In0.0625Ga0.9375As0.8125P0.1875/AlAs1−xPx (x = 0.4375) interface, coherently strained to (001)-oriented GaAs / ML-HSE06 + SOC (remark: this method failed a lab check) / conduction-band offset (second layer minus the first layer): -0.1 eV
In0.375Al0.625As0.6875P0.3125/Si interface, coherently strained to (001)-oriented GaAs / ML-HSE06 + SOC (remark: this method failed a lab check) / conduction-band offset (second layer minus the first layer): -0.7 eV
InxAl1−xP (x = 0.5)/AlxGa1−xAs (x = 0.1875) interface, coherently strained to (001)-oriented Al0.5625Ga0.4375As / ML-HSE06 + SOC (remark: this method failed a lab check) / conduction-band offset (second layer minus the first layer): 0.0 eV
In0.75Al0.25As0.875Sb0.125/In0.375Ga0.625As0.5Sb0.5 interface, coherently strained to (110)-oriented InAs / ML-HSE06 + SOC (remark: this method failed a lab check) / conduction-band offset (second layer minus the first layer): 0.1 eV